Estimates, from a fitted model

# ML-estimated ion-clamped dielectric constant; ML-estimated energy of formation [eV per atom]; ML-estimated volume per atom [Å³]; ML-estimated fundamental gap [electronvolts]; ML-estimated total thermal conductivity [W/(m K)]
Ca2Mg2Sn3O10 = 3.47, -2.6, 11.8, 4.4, 4.1
Sn3Sr2BaO9 = 3.96, -2.6, 13.4, 3.9, 3.4
MnSc0.1Sb1.9Te4 = 28.3, -0.28, 30, 0.26, 1.1
Ag3Cl6Cr = 4.06, -0.9, 23, 2.0, 0.36
In2FeS3.2Se0.8 = 6.9, -0.69, 23, 1.3, 2.0
HgY2O4 = 4.14, -3.0, 14.9, 3.5, 3.2
SAl = 5.9, -1.2, 21, 2.6, 12
ScGd3O6 [R-3, rhombohedral] = 3.91, -3.8, 14.6, 5.7, 4.8
Sm0.79Sb0.21PO4 = 3.20, -3.0, 13.2, 5.2, 1.8
Fe0.8015In0.1414O = 5.2, -1.5, 10.9, 1.7, 3.8
Co2GeSe4 = 14.2, -0.39, 19.0, 0.80, 2.1
Al0.448Y0.192In0.13Ga0.23N = 4.96, -1.2, 12.3, 3.5, 4.4
MnBi0.62Sb1.38Te4 [R-3m] = 29.0, -0.25, 30, 0.16, 1.1
Ba2FeF6 [P4_2/mnm, tetragonal] = 2.29, -3.6, 16.0, 3.6, 1.5
MoCrO4 = 6.9, -2.2, 10.4, 1.2, 11
Gd5.7Sm0.3MoO12 [R-3, rhombohedral] = 4.46, -3.5, 14.1, 3.1, 1.7
W2YbRbO8 = 3.81, -2.8, 13.5, 4.3, 3.0
WBiN3 = 11.2, -0.03, 14.0, 1.2, 4.6
Y5I11 = 6.1, -1.5, 36, 1.3, 2.5
Mg2PdF6 = 2.09, -3.1, 11.9, 4.0, 5.2
C4.85B0.15H4N3 = 2.89, 0.16, 10.8, 2.7, 4.2
As0.59P0.41 = 13.1, -0.02, 21, 0.18, 9
Ge2Mg3P6Sn = 8.1, -0.40, 23, 2.0, 9
Mn3CdBr6Cl2 = 3.73, -1.3, 27, 4.2, 0.9